# Machine-learning estimates (not simulated directly)

a-GaO1.29N0.14 gate dielectric on Si by ML-r2SCAN with hybrid band edges (remark: a learned potential made the glass; this method failed a lab check) → electron barrier height -0.6 eV
Pr(0001)/monoclinic ZrO2(110) interface, fit 2 by ML-r2SCAN+rVV10 (remark: this method failed a lab check) → work of separation per unit area 1.7 J/m2
ThO2(110)/AlInP2(100) [zincblende (110)] interface by ML-r2SCAN+rVV10 (remark: this method failed a lab check) → work of separation per unit area 1.8 J/m2
a-Hf0.7Zr0.3O2 gate dielectric on GaN by ML-r2SCAN with hybrid band edges (remark: a learned potential made the glass; this method failed a lab check) → electron barrier height 1.7 eV
YScO3(100)/KCl(110) interface by ML-r2SCAN+rVV10 with HSE06 band edges → VBM of YScO3 relative to KCl 1.4 eV
Ba2SrTi3O9 (space group #35), pair of Sr_Ba and Ba_Sr antisite defects, charge: 0 by ML-r2SCAN → E_f (close antisite pair) 0.0 eV
monolayer α-In2Se3 (octahedral In down) on PtTe by ML-r2SCAN+rVV10 with HSE06 band edges (remark: this method failed a lab check) → Schottky barrier to the conduction band -0.2 eV
TlSr4InTa2O12(100) (space group #83) by ML-r2SCAN → surface energy 1.2 J/m2
C24H20Mg2Cl2N12O2 (space group #2) by ML-r2SCAN+rVV10 → shear modulus of elasticity 7 GPa
Fm-3m Au(100) on P4/mmm FePt(001) by ML-r2SCAN+rVV10 (remark: this method failed a lab check) → work of separation per unit area 3.7 J/m2
a-Al0.7Zr0.3O0.692N0.639 by ML-r2SCAN+rVV10 (remark: a learned potential made the glass) → E-modulus 170 GPa
Rb6CeV7O19 (space group #4) by ML-r2SCAN+U, with HSE06's ε∞ → static ε_r 10
Al2MoO6 (space group #38) by ML-r2SCAN → bulk modulus B 165 GPa
amorphous Ge38Te21Se41 by ML-r2SCAN with HSE06's shift (remark: a learned potential made the glass; this method failed a lab check) → estimated Tauc gap energy E_T 0.9 eV
SrMoO4 (space group #14), hydrogen in an interstitial position by ML-DD-RSH-CAM (remark: further charges may be stable) → (1-/0) level relative to the valence band maximum 6.5 eV
SmCo3Ge(110) (space group #221) by ML-r2SCAN → work function 3.6 eV
TiTa2O7(001) (space group #12) by ML-r2SCAN → surface energy 0.8 J/m2
a-As23Sb5S72 by ML-r2SCAN (remark: a learned potential made the glass) → static k value 8
BaMg9Mn3BeTe14 (space group #215), antisite tellurium on the magnesium sublattice by ML-HSE06 (remark: further charges may be stable) → (0/1+) level relative to the valence band maximum 0.6 eV
Os contact on 6H-SiC(0001) by ML-r2SCAN → interfacial energy 2.0 J/m2
Mg10TaNbAu12 (space group #2) by ML-r2SCAN → E_form -0.5 eV atom⁻¹
Cu2CdSiTe4 (space group #121), lithium at the cadmium position by ML-r2SCAN+rVV10 with HSE06 band edges (remark: further charges may be stable) → (1-/0) level relative to the valence band maximum 0.0 eV
Na3SiB3O8 (space group P-4) by ML-r2SCAN0 → ε_∞ 2.4
SrIn2GeO6 (space group #142) by ML-r2SCAN and HSE06 → ε_∞ 3.5
Os(0001) contact to Bi2Te3 monolayer by ML-r2SCAN+rVV10 → W_ad (unrelaxed) 1.9 J/m2
VSCl (space group #216) by ML-r2SCAN+rVV10 → shear modulus of elasticity 28 GPa
PtSbGe (space group #14) by ML-r2SCAN → bulk modulus B 122 GPa
YMgMn2 (space group Fm-3m), (110) surface by ML-r2SCAN → surface energy 1.1 J/m2
RbBa2BiTe3Se (space group #1) by ML-r2SCAN+rVV10 (remark: without LO-TO splitting) → highest phonon wavenumber at q = 0 (without LO–TO splitting) 149 cm^-1
Te2CrO7 (space group Pmn21) by ML-r2SCAN → ε_∞ 4.6
CBr2(100) (space group #227) by ML-r2SCAN → E_vac − E_VBM 6.8 eV
Ca7Ti8O26 (space group #1) by ML-r2SCAN+U, with HSE06's ε∞ → static ε_r 35